At the ML-r²SCAN+rVV10 with HSE06 band edges level, Pn-3m Cu2O(110) on Fm-3m MgSe(100) shows a valence offset (film less substrate) of 0.40 eV.